These calculated values have been blurred a little, so none is exact

Al2O3, interstitial Mg atoms carrying total charge +2, θ-phase by approximate r2SCAN -> migration energy (along [0 1 0]) 0.64 eV
SiC, interstitial Pd atom [+1], 3C, unpaired electrons: 1 by approximate HSE06 -> hopping barrier for long-range diffusion (in all three dimensions) 1.25 eV
rutile GeO2, +1 state of mobile interstitial Ag by approximate r2SCAN -> kinetic barrier to long-range diffusion (along [0 0 1]) 0.02 eV
BN (P63/mmc), diffusing Ti interstitials, q = +2, hexagonal, unpaired electrons: 2 by approximate r2SCAN -> diffusion barrier (within the (0 0 1) plane) 0.73 eV
zinc-blende ZnSe, Cl substituting Se and migrating via a Se vacancy carrying total charge +1 by approximate r2SCAN -> activation energy for migration (in all three dimensions) 2.5 eV
BeO (P63mc), interstitial Ti atom with charge +2, wurtzite, unpaired electrons: 2 by approximate r2SCAN -> hopping barrier for long-range diffusion (within the (0 0 1) plane) 0.92 eV